Learned estimates of DFT results for possibly hypothetical materials (not calculations):

Q: What does ML-r2SCAN+rVV10 give for BeF2 (R-3m)?
A: The G-modulus is 17.4 GPa.

Q: What does ML-r2SCAN give for CsTa6Ge6N15 (#189)?
A: The G-modulus is 43.7 GPa.

Task: estimate the ML-r2SCAN result for La6Cu5Au (#71).
Answer: G-modulus 20.6 GPa

Q: What does ML-r2SCAN give for Zr3Ni11B6C (Cm)?
A: The G-modulus is 116 GPa.

Task: estimate the ML-r2SCAN result for BaAgZnO3 (#25).
Answer: G-modulus 31.1 GPa

Task: estimate the ML-r2SCAN result for KBiTi2O6 (#38).
Answer: G-modulus 41.1 GPa

Q: What does ML-r2SCAN+U give for MnTi(BO3)2 (#148)?
A: The G-modulus is 79 GPa.

Task: estimate the ML-r2SCAN result for GeAg2S2 (#141).
Answer: G-modulus 11.8 GPa

Q: What does ML-r2SCAN give for Ir6CdAlB4 (#8)?
A: The G-modulus is 86 GPa.

Q: What does ML-r2SCAN give for CaCu2Zn (#194)?
A: The G-modulus is 27.4 GPa.

Task: estimate the ML-r2SCAN result for Nb4MoWO8 (Amm2).
Answer: G-modulus 112 GPa

Q: What does ML-r2SCAN give for AcZrNbO6 (P-31c)?
A: The G-modulus is 54 GPa.

Q: What does ML-r2SCAN give for SrRuPdAs2 (#119)?
A: The G-modulus is 26.9 GPa.

Q: What does ML-r2SCAN give for Ba2Pd2Zn (#15)?
A: The G-modulus is 16.1 GPa.

Task: estimate the ML-PBEsol result for Ba5Ge4 (#64).
Answer: G-modulus 17.0 GPa

Q: What does ML-r2SCAN give for Er4Zr3O12 (P-1)?
A: The G-modulus is 82 GPa.

Q: What does ML-r2SCAN+rVV10 give for MnTeCl6 (#34)?
A: The G-modulus is 9.6 GPa.

Q: What does ML-r2SCAN give for U2ZrO4Cl8 (#2)?
A: The G-modulus is 8.5 GPa.

Task: estimate the ML-r2SCAN result for Hf3Os3BeSi2 (#189).
Answer: G-modulus 137 GPa

Q: What does ML-r2SCAN give for BaY2Zn6 (#191)?
A: The G-modulus is 25.1 GPa.

Task: estimate the ML-r2SCAN+U result for La3Fe2CrO9 (#24).
Answer: G-modulus 81 GPa

Q: What does ML-r2SCAN give for W2CoCuGe2 (#156)?
A: The G-modulus is 98 GPa.

Task: estimate the ML-r2SCAN+rVV10 result for SrZn3O4 (#11).
Answer: G-modulus 34.6 GPa

Task: estimate the ML-r2SCAN result for Ge5Ba3 (#65).
Answer: G-modulus 21.9 GPa